Q: What does ML-r²SCAN+rVV10 give for Ga2SbAs [I-42d]?
A: The directionally averaged lattice thermal conductivity κ_l at 300 K for a monoisotopic composition (Peierls–Boltzmann equation, r2SCAN) is 23 W/m·K.

Q: What does ML-DFT (r2SCAN) give for a SnHf₄C₂P(303̄1) slab [P6̄m2]?
A: The surface energy per unit area is 2.0 J/m².

Q: What does ML-r²SCAN+rVV10 with HSE06 band edges give for a Co₂MnSn(100) (Fm3̄m) contact on Ag₂BaSnS₄(001) (I222) (remark: this method failed a lab check)?
A: The electron Schottky barrier is 0.9 eV.

Q: What does ML-DFT (r2SCAN) give for the (102) surface of VPt6Sn [P4/mmm]?
A: The vacuum work function is 4.9 eV.